| Crystal | Symmetry | Theory | Electron–LO-phonon coupling constant αe |
|---|---|---|---|
| TmV3O9 | C2/c | ML-r²SCAN | 4 |
| BaCuCrSe₃ | No. 11 | ML-r²SCAN | 1.5 |
| LiGeSeS | No. 12 | ML-r²SCAN | 1.1 |
| La₂CaTi₂O₈ | No. 115 | ML-r²SCAN | 2.9 |
| KNa₃Li₁₂Si₄O₁₆ | No. 87 | ML-r²SCAN | 3.3 |
| BaSO₄ | No. 141 | ML-r²SCAN | 4 |
| Cs₂P₂S₆ | No. 71 | ML-r²SCAN+rVV10 and r²SCAN | 2.7 |
| Mg2Cd2Ga2Hg4Te8S3 | I-42m | ML-r²SCAN | 0.4 |
| SrCa3Si2 | Pmc21 | ML-r²SCAN | 0.5 |
| LuBiO₄ | No. 13 | ML-r²SCAN | 1.3 |
| SrIn₂SiO₆ | No. 5 | ML-r²SCAN | 1.9 |
| MgCu₃B₂RhF₁₄ | No. 102 | ML-r²SCAN | 8 |